Surrogate-model predictions

[ML-estimated r²SCAN+rVV10] tetragonal Cu₂ZnSnS₄(100)/cubic AgCl(100) interface: W_sep = 0.64 J m⁻²
[ML-estimated r²SCAN+rVV10] tetragonal VNi₃(001)/cubic K₃AuO(100) interface (remark: this method failed a lab check: work of separation): W_sep = 1.16 J m⁻²
[ML-estimated r²SCAN+rVV10] tetragonal MnPt(110)/cubic Mo(111) interface: W_sep = 3.9 J m⁻²
[ML-estimated r²SCAN+rVV10] cubic CsPbBr₃(100)/tetragonal NdOBr(001) interface: W_sep = 0.33 J m⁻²
[ML-estimated r²SCAN+rVV10] tetragonal CdGeAs₂(110)/tetragonal ThCl₄(101) interface: W_sep = 0.34 J m⁻²
[ML-estimated r²SCAN+rVV10] orthorhombic BaTiO₃(100)/trigonal Li₂CeP₂(101̄1) interface: W_sep = 1.24 J m⁻²
[ML-estimated r²SCAN+rVV10] orthorhombic WTe₂(001)/cubic Li₂S(111) interface (remark: this method failed a lab check: work of separation): W_sep = 0.28 J m⁻²
[ML-estimated r²SCAN+rVV10] tetragonal SrNb₄O₆(001)/cubic V₃Si(100) interface: W_sep = 1.81 J m⁻²
[ML-estimated r²SCAN+rVV10] orthorhombic Sr₂Ta₂O₇(010)/cubic NiO(100) interface: W_sep = 1.17 J m⁻²
[ML-estimated r²SCAN+rVV10] F-43m GaSb(110) on Pnma Sn2S3(001): W_sep = 0.24 J m⁻²
[ML-estimated r²SCAN+rVV10] hexagonal Hf₂S(101̄2)/tetragonal Ti₅Se₄(110) interface: W_sep = 2.18 J m⁻²
[ML-estimated r²SCAN+rVV10] hexagonal ZnS(0001)B/hexagonal Li₃P(0001) interface: W_sep = 0.45 J m⁻²
[ML-estimated r²SCAN+rVV10] Sc(0001) deposited on BeAl₂O₄(101) (remark: this method failed a lab check: a work of adhesion's change between two substrates): W_sep = 2.32 J m⁻²
[ML-estimated r²SCAN+rVV10] cubic Ge(111)/cubic TlBr(110) interface: W_sep = 0.68 J m⁻²
[ML-estimated r²SCAN+rVV10] Cmcm Zr3AlN(021) on P4/mbm V3B2(100): W_sep = 4.23 J m⁻²
[ML-estimated r²SCAN+rVV10] P-3m1 Ta2C(0001) on Fm-3m Rh(111): W_sep = 6.29 J m⁻²
[ML-estimated r²SCAN+rVV10] trigonal Zr₅Te₆(101̄0)/orthorhombic Ni₂Ge(100) interface: W_sep = 1.89 J m⁻²
[ML-estimated r²SCAN+rVV10] cubic Co₂MnGe(110)/orthorhombic ZnGeN₂(010) interface (remark: this method failed a lab check: work of separation): W_sep = 2.32 J m⁻²
[ML-estimated r²SCAN+rVV10] P-3m1 Ag2BaS2(0001) on I4/mmm Sm2O2Te(103): W_sep = 0.82 J m⁻²
[ML-estimated r²SCAN+rVV10] hexagonal Ti₂AlC(0001)/rhombohedral HgIn(112̄0) interface: W_sep = 2.99 J m⁻²
[ML-estimated r²SCAN+rVV10] P6/mmm FeSn(20-21) on Pm-3n Nb3Ge(100): W_sep = 3.16 J m⁻²
[ML-estimated r²SCAN+rVV10] hexagonal Tm(101̄0)/tetragonal Zr₃Ge(100) interface: W_sep = 2.8 J m⁻²
[ML-estimated r²SCAN+rVV10] cubic Co₂MnGe(100)/rhombohedral Ba₃V₂O₈(011̄2) interface (remark: this method failed a lab check: work of separation): W_sep = 1.17 J m⁻²
[ML-estimated r²SCAN+rVV10] Fe(110) deposited on Mg-terminated KMgF₃(001) (remark: this method failed a lab check: a work of adhesion's change between two substrates): W_sep = 0.59 J m⁻²